Estimated by a model fitted to DFT

We ran estimated r2SCAN+rVV10 on a film of ThTe (100) (Pm3̄m) on Cr₂AlC (0001) (P6₃/mmc) and found that its W_sep is 3.9 J/m2.
When Fm-3m ScB12(111) on I4/mmm MoSi2(110) is calculated with estimated r2SCAN+rVV10, the W_sep is 4.2 J/m2.
When Fm-3m LaBi(100) on Pm-3m SrMg(100) is calculated with estimated r2SCAN+rVV10, the W_sep is 1 J/m2.
When a film of HfSi (210) (Pnma) on Cu₃Al (001) (Pmmn) is calculated with estimated r2SCAN+rVV10, the W_sep is 2.6 J/m2.
We ran estimated r2SCAN+rVV10 on a film of LiB₃O₅ (100) (Pna2₁) on HfZrO₄ (001) (P2₁) [ferroelectric hafnia (100)] and found that its W_sep is 1.1 J/m2.
When a film of GaSb (110) (F4̄3m) on NiCl₂ (0001) (R3̄m) is calculated with estimated r2SCAN+rVV10, the W_sep is 0.2 J/m2.
When a film of Ti₂N (110) (P4₂/mnm) on NaYS₂ (101̄4) (R3̄m) is calculated with estimated r2SCAN+rVV10 (remark: this method failed a lab check: work of separation), the W_sep is 1.4 J/m2.
We ran estimated r2SCAN+rVV10 on a film of Tm₂O₂S (0001) (P3̄m1) on Sr₃V₂O₈ (0001) (R3̄m) and found that its W_sep is 0.8 J/m2.